ML estimates for real and hypothetical materials.

When amorphous Mg84Y16 oxide is calculated with ML-DFT-r2SCAN (remark: a learned potential made the glass), the static dielectric constant is 11.9.

When amorphous Hf68Si19Mg7Fe6 oxide is calculated with ML-DFT-r2SCAN (remark: a learned potential made the glass), the static dielectric constant is 14.8.

When B0.7La0.16Al0.14OxNy glass (N/(N+O) = 0.35) is calculated with ML-DFT-r2SCAN (remark: a learned potential made the glass), the static dielectric constant is 8.9.

When Ge52Sb4Se8Te36 glass is calculated with ML-DFT-r2SCAN (remark: a learned potential made the glass), the static dielectric constant is 30.0.